Machine-learning estimates, not calculations

Formula  Case  Functional  Remark  Transition level above valence band (0/-1) [eV]
monoclinic HfO2  complex of Mo on the Hf site and an O interstitial  estimated HSE06  shallow levels aren't counted  3.1